Surrogate-model predictions

crystal & method & remark & result \\
\hline
hexagonal Cr2AlC(0001)/trigonal PtSe2(0001) junction & ML-predicted r2SCAN+rVV10 & - & separation work 2.33 J/m² \\
rock salt-type CaO(001)/NiAl(110) interface & ML-predicted r2SCAN+rVV10 & this method failed a lab check: a work of adhesion's change between two substrates & ideal work of separation (W_sep) 0.98 J/m² \\
Pm-3m LaB6(111) on Fm-3m Ni(111) & ML-predicted r2SCAN+rVV10 & - & separation work 3.05 J/m² \\
D03 Fe3Si(110)/Pu2C3-type Y2C3(110) junction & ML-predicted r2SCAN+rVV10 & - & separation work 2.3 J/m² \\
fcc Co(111)/α2-Ti3Al(0001) junction & ML-predicted r2SCAN+rVV10 & - & separation work 4.79 J/m² \\
P63/mcm Ti5Si3(10-10) on C2/c LiTa3O8(110) & ML-predicted r2SCAN+rVV10 & this method failed a lab check: work of separation & separation work 2.62 J/m² \\
I4/mmm In(101) on P-6m2 LiPd(10-10) & ML-predicted r2SCAN+rVV10 & - & separation work 2.63 J/m² \\
Cmc21 Ca3Ti2O7(100) on P63mc GaN(11-20) & ML-predicted r2SCAN+rVV10 & - & separation work 2.35 J/m² \\
hexagonal GaS(0001)/SiC(111)B [F-43m] junction & ML-predicted r2SCAN+rVV10 & - & separation work 0.57 J/m² \\
P4/nmm NdSF(001) on Pnma CaZrO3(010) & ML-predicted r2SCAN+rVV10 & - & separation work 1.33 J/m² \\
cubic Cu3TaSe4(100)/cubic GaP(100) junction & ML-predicted r2SCAN+rVV10 & - & separation work 1.08 J/m² \\
I4/mmm MoSi2(101) on P-42m AgIn5Se8(001) & ML-predicted r2SCAN+rVV10 & this method failed a lab check: work of separation & separation work 0.71 J/m² \\
P-3m1 CaI2(0001) on Fm-3m K2S(111) & ML-predicted r2SCAN+rVV10 & - & separation work 0.14 J/m² \\
P63/mmc PdTe(0001) on Fm-3m YH2(111) & ML-predicted r2SCAN+rVV10 & - & separation work 2.01 J/m² \\
cubic NiAl(110)/rhombohedral MoB2(01-12) junction & ML-predicted r2SCAN+rVV10 & - & separation work 3.19 J/m² \\
tetragonal Ba2OTe(001)/tetragonal TlAlF4(001) junction & ML-predicted r2SCAN+rVV10 & - & separation work 0.34 J/m² \\
L12 CuAu3(100)/C15 NdPt2(111) junction & ML-predicted r2SCAN+rVV10 & - & separation work 3.08 J/m² \\
Cmcm HfSi2(001) on Pm-3n Nb3Te(110) & ML-predicted r2SCAN+rVV10 & - & separation work 4.4 J/m² \\
C2/m NbAs2(001) on Pnma GeSe(100) & ML-predicted r2SCAN+rVV10 & this method failed a lab check: work of separation & separation work 1.72 J/m² \\
columbite CaNb2O6(100)/perovskite CaSnO3(001) junction & ML-predicted r2SCAN+rVV10 & - & separation work 1.21 J/m² \\
P-3m1 Ta2C(0001) on R-3c LaAlO3(10-14) & ML-predicted r2SCAN+rVV10 & this method failed a lab check: work of separation & separation work 1.97 J/m² \\
I4/mcm Nb5Si3(100) on P63/mmc Ru(10-11) & ML-predicted r2SCAN+rVV10 & - & separation work 5.28 J/m² \\
hexagonal TaS2(0001)/MAX-phase Ti2AlN(10-10) junction & ML-predicted r2SCAN+rVV10 & - & separation work 1.5 J/m² \\
cubic BaO(100)/rhombohedral BaTiO3(11-20) junction & ML-predicted r2SCAN+rVV10 & - & separation work 0.61 J/m² \\